Surrogate-model predictions

{"formula": "Fd-3m HfMo2(110)/F-43m gallium nitride (100)", "xc": "ML-estimated r2SCAN+rVV10", "remark": "this method failed a lab check: work of separation", "work of interfacial separation [J/m²]": 5.26}
{"formula": "P4/nmm HfSiS(001)/P-1 HZO(001) [baddeleyite (001)]", "xc": "ML-estimated r2SCAN+rVV10", "remark": "this method failed a lab check: work of separation", "work of interfacial separation [J/m²]": 2.06}